Estimated by a model fitted to DFT

We ran estimated HSE06 on a single Ca atom replacing Al paired with substitutional Sb on the Al site at nearest-neighbour distance in wurtzite AlN and found that its charge-neutral pair binding energy is 3.21 eV.